Learned estimates of DFT results (not first-principles results):

Cd3B7O13S in #120
functional: ML-DFT-r2SCAN
estimated volume deformation potential of the band gap aV: -2.4 eV

BaMgPF in #109
functional: ML-DFT-r2SCAN
estimated volume deformation potential of the band gap aV: 0.5 eV

Si4BaTe3 in I4/mcm
functional: ML-r²SCAN+rVV10
estimated volume deformation potential of the band gap aV: 2.2 eV

LaBiCu2O2S2 in P4mm
functional: ML-DFT-r2SCAN
estimated volume deformation potential of the band gap aV: -5.2 eV

Ca2CoF6 in #64
functional: ML-r²SCAN+U
estimated volume deformation potential of the band gap aV: 0.3 eV

BaMgAsF in #129
functional: ML-r²SCAN+rVV10
estimated volume deformation potential of the band gap aV: 0.6 eV

Ba5Sr5H16N8O6 in C2/m
functional: ML-r²SCAN+rVV10
estimated volume deformation potential of the band gap aV: -2.3 eV

Ni(CH3)2Br in #15
functional: ML-r²SCAN+rVV10
estimated volume deformation potential of the band gap aV: 0.7 eV

BaSrLaMoO6 in #2
functional: ML-r²SCAN+U
estimated volume deformation potential of the band gap aV: 1.2 eV

C10H12Cl2AgN4O2 in P-1
functional: ML-r²SCAN+rVV10
estimated volume deformation potential of the band gap aV: 0.6 eV

MgSnO2F2 in #51
functional: ML-DFT-r2SCAN
estimated volume deformation potential of the band gap aV: -5.3 eV

Ag2PdF4 in #139
functional: ML-DFT-r2SCAN
estimated volume deformation potential of the band gap aV: 1.4 eV

Mg2Ca(VO4)2 in #12
functional: ML-DFT-r2SCAN
estimated volume deformation potential of the band gap aV: -0.7 eV

NH4HfSnF7 in Pmna
functional: ML-DFT-r2SCAN
estimated volume deformation potential of the band gap aV: 3.2 eV

InFeWO6 in #162
functional: ML-DFT-r2SCAN
estimated volume deformation potential of the band gap aV: -0.4 eV

KAgZnCl4 in #11
functional: ML-r²SCAN+rVV10
estimated volume deformation potential of the band gap aV: -0.1 eV

Ba4SrSi2N6 in #70
functional: ML-DFT-r2SCAN
estimated volume deformation potential of the band gap aV: -1.5 eV

Lu2WO6 in #136
functional: ML-DFT-r2SCAN
estimated volume deformation potential of the band gap aV: -2.1 eV

KErBr4 in #13
functional: ML-r²SCAN+rVV10
remark: 4f levels left out
estimated volume deformation potential of the band gap aV: 1.6 eV

Sn10H12Br2LiN4O2 in #2
functional: ML-r²SCAN+rVV10
estimated volume deformation potential of the band gap aV: 2.3 eV

MgNi5RuPb2O13 in #7
functional: ML-r²SCAN+U
estimated volume deformation potential of the band gap aV: 0.8 eV

HgCd2TeS2 in #36
functional: ML-r²SCAN+rVV10
estimated volume deformation potential of the band gap aV: -2.4 eV

LaCo3O6 in #12
functional: ML-r²SCAN+U
estimated volume deformation potential of the band gap aV: -0.6 eV

Sr2MgBr6 in #164
functional: ML-DFT-r2SCAN
estimated volume deformation potential of the band gap aV: 0.0 eV

B18H12ClCu2N4O2 in #40
functional: ML-r²SCAN+rVV10
estimated volume deformation potential of the band gap aV: 0.3 eV

PAs2O7 in #4
functional: ML-r²SCAN+U
estimated volume deformation potential of the band gap aV: -1.7 eV

C6H16CoF10O8 in #2
functional: ML-r²SCAN+rVV10
estimated volume deformation potential of the band gap aV: 0.3 eV

AgXeF7 in #198
functional: ML-DFT-r2SCAN
estimated volume deformation potential of the band gap aV: 0.7 eV

Sr4AlCo3SO14 in #2
functional: ML-r²SCAN+U
estimated volume deformation potential of the band gap aV: 0.4 eV

Mg6SeS5 in #10
functional: ML-DFT-r2SCAN
estimated volume deformation potential of the band gap aV: -1.6 eV

BiRhO2F2 in #1
functional: ML-r²SCAN+rVV10
estimated volume deformation potential of the band gap aV: -0.4 eV